Rough figures, taken from calculations and perturbed at random

3C-SiC, N_C substitution beside B on the C site by approximate HSE06 -> +1/0 transition level relative to the CBM (downward) 1.83 eV